# ML estimates for possibly hypothetical materials

| crystal | symmetry | functional | average sound velocity [km/s] |
|---|---|---|---|
| Y₂Al₂₂CoCu | No. 35 | ML-r2SCAN meta-GGA | 4.24 |
| Gd3TeS2 | Immm | ML-r2SCAN meta-GGA | 2.52 |
| Ca₂Ga₂Ag₃ | No. 12 | ML-r2SCAN meta-GGA | 2.29 |
| Ba₃La₃InPd₁₃Au₂₇ | No. 166 | ML-r2SCAN meta-GGA | 1.67 |
| MnIr₆Al | No. 71 | ML-r2SCAN meta-GGA | 3.21 |
| YPd4Mn | C2/m | ML-r2SCAN meta-GGA | 2.32 |
| MgPt₂ | No. 12 | ML-r2SCAN meta-GGA | 2.40 |
| Sn2Co3Ag | P-3m1 | ML-r2SCAN meta-GGA | 2.58 |
| BiAsS | No. 62 | ML-r2SCAN meta-GGA | 2.17 |
| Ba₄Ni₃Si₂₀ | No. 223 | ML-r2SCAN meta-GGA | 3.98 |
| Y₃Hf₃Al₆Sb₄C₆ | No. 10 | ML-r2SCAN meta-GGA | 3.56 |
| Hf3Rh2Au3 | P-62m | ML-r2SCAN meta-GGA | 2.30 |
| HoCo₄Ni | No. 187 | ML-r2SCAN meta-GGA | 2.80 |
| Zr₂CrIn₂Rh | No. 10 | ML-r2SCAN meta-GGA | 2.86 |
| CaNi4Ga8 | I4/mmm | ML-r2SCAN meta-GGA | 3.30 |
| Ca₂AuMg₃ | No. 194 | ML-r2SCAN meta-GGA | 2.64 |
| Pd₄CoLa₂C₅ | No. 12 | ML-r2SCAN meta-GGA | 2.74 |
| RaPtBi | No. 187 | ML-r2SCAN meta-GGA | 1.48 |
| LaY₂P₃ | No. 71 | ML-r²SCAN+rVV10 | 3.89 |
| Y₂ScGaN | No. 123 | ML-r2SCAN meta-GGA | 4.26 |
| LiBiSe2 | R-3m | ML-r²SCAN+rVV10 | 2.18 |
| Pd₃PtZn₂ | No. 11 | ML-r2SCAN meta-GGA | 2.35 |
| PuGeS | No. 139 | ML-r²SCAN+rVV10 | 2.72 |
| Ca₂YCuSe₄ | No. 63 | ML-r²SCAN+rVV10 | 2.87 |